Estimated by a model fitted to DFT

[surrogate HSE06] monoclinic HfO2 (P21/c), Nb on Hf's site next to interstitial Cu: association energy ((Nb_Hf–Cu_i)^{+} formed from Nb_Hf^{0} + Cu_i^{+}, positive means attraction) = 0.32 eV
[ML-predicted HSE06] diamond-cubic Ge (Fd-3m), complex of a tellurium substitutional and a zinc substitutional: association energy ((Te_Ge–Zn_Ge)^{0} formed from Te_Ge^{2+} + Zn_Ge^{2-}, positive means attraction) = 1.45 eV
[ML-predicted HSE06] wurtzite ZnO (P63mc), La on Zn's site next to Lu on Zn's site: association energy (Fermi level at the conduction band minimum, positive means attraction) = -0.38 eV
[ML-predicted HSE06] α-Al2O3 (R-3c), complex of an aluminum antisite on the oxygen site and a potassium interstitial: association energy (Fermi level at the conduction band minimum, positive means attraction) = 1.23 eV
[surrogate HSE06] monoclinic InGaZnO4 (P2/m), complex of a barium atom occupying an indium lattice site and an indium vacancy, ordered arrangement of the alloy atoms: association energy (Fermi level in the middle of the gap, positive means attraction) = 0.87 eV
[estimated HSE06] zinc-blende InP (F-43m), Al on In's site next to Mg on In's site: association energy ((Al_In–Mg_In)^{-} formed from Al_In^{0} + Mg_In^{-}, positive means attraction) = -0.01 eV
[surrogate HSE06] α-quartz SiO2 (P3221), complex of a beryllium interstitial and an oxygen interstitial: association energy ((Be_i–O_i)^{+} formed from Be_i^{2+} + O_i^{-}, positive means attraction) = 3.61 eV
[surrogate HSE06] monoclinic HfZrO4 (Pc), complex of a carbon atom occupying an oxygen lattice site and a sodium interstitial, ordered arrangement of the alloy atoms: association energy ((C_O–Na_i)^{3-} formed from C_O^{2-} + Na_i^{-}, positive means attraction) = 0.16 eV
[estimated HSE06] wurtzite GaN, complex of a rhenium atom occupying a gallium lattice site and a nitrogen interstitial: association energy ((Re_Ga–N_i)^{0} formed from Re_Ga^{0} + N_i^{0}, positive means attraction) = 2.03 eV
[ML-estimated HSE06] monoclinic Ga2O3, complex of a nitrogen atom occupying an oxygen lattice site and a tin atom occupying a gallium lattice site: association energy ((N_O–Sn_Ga)^{5+} formed from N_O^{4+} + Sn_Ga^{+}, positive means attraction) = -2.04 eV
[ML-HSE06] w-AlN, complex of a zinc atom occupying an aluminum lattice site and a zinc atom occupying an aluminum lattice site: association energy ((Zn_Al–Zn_Al)^{0} formed from Zn_Al^{0} + Zn_Al^{0}, positive means attraction) = 0.17 eV
[surrogate HSE06] monoclinic ZrO2 (P21/c), complex of a lithium atom occupying a zirconium lattice site and a magnesium atom occupying a zirconium lattice site: association energy (Fermi level at the conduction band minimum, positive means attraction) = -0.88 eV
[ML-estimated HSE06] c-Si, complex of a titanium substitutional and a lithium interstitial: association energy (neutral defects, positive means attraction) = 0.17 eV
[estimated HSE06] 2H-WSe2, complex of a magnesium atom occupying a tungsten lattice site and a niobium atom occupying a tungsten lattice site: association energy ((Mg_W–Nb_W)^{3-} formed from Mg_W^{2-} + Nb_W^{-}, positive means attraction) = -0.94 eV
[ML-predicted HSE06] bixbyite In2O3 (Ia-3), Be on In's site next to interstitial F: association energy ((Be_In–F_i)^{-} formed from Be_In^{0} + F_i^{-}, positive means attraction) = 0.58 eV
[surrogate HSE06] 3C-SiC, complex of a silver atom occupying a carbon lattice site and a sulfur atom occupying a carbon lattice site: association energy ((Ag_C–S_C)^{2+} formed from Ag_C^{0} + S_C^{2+}, positive means attraction) = 0.33 eV
[ML-HSE06] cubic BN, complex of a lanthanum atom occupying a boron lattice site and a sulfur atom occupying a nitrogen lattice site: association energy ((La_B–S_N)^{-} formed from La_B^{0} + S_N^{+} + 2 e⁻, positive means attraction) = 0.2 eV
[surrogate HSE06] zinc-blende AlAs (F-43m), Li on Al's site next to P on Al's site: association energy ((Li_Al–P_Al)^{0} formed from Li_Al^{2-} + P_Al^{2+}, positive means attraction) = 1.54 eV
[ML-HSE06] hexagonal La2O3 (P-3m1), complex of an iron atom occupying a lanthanum lattice site and an iron atom occupying a lanthanum lattice site: association energy ((Fe_La–Fe_La)^{4-} formed from Fe_La^{2-} + Fe_La^{2-}, positive means attraction) = 0.21 eV
[ML-predicted HSE06] zincblende SiGe, complex of a fluorine atom occupying a germanium lattice site and a hydrogen interstitial, ordered arrangement of the alloy atoms: association energy ((F_Ge–H_i)^{+} formed from F_Ge^{2+} + H_i^{-}, positive means attraction) = 2.3 eV
[estimated HSE06] beta-Si3N4 (P63/m), complex of a titanium atom occupying a silicon lattice site and an iron interstitial: association energy (Fermi level in the middle of the gap, positive means attraction) = 0.71 eV
[ML-predicted HSE06] rutile SnO2 (P42/mnm), complex of a copper atom occupying a tin lattice site and an indium atom occupying a tin lattice site: association energy (Fermi level in the middle of the gap, positive means attraction) = -0.02 eV
[ML-predicted HSE06] CuAu-I ordered InGaAs2 (P-4m2), Mg on Ga's site next to Ta on Ga's site, an ordered alloy: association energy (neutral defects, positive means attraction) = 0.94 eV
[ML-predicted HSE06] diamond (C), complex of a beryllium substitutional and a nitrogen interstitial: association energy ((Be_C–N_i)^{2+} formed from Be_C^{+} + N_i^{+}, positive means attraction) = 5.42 eV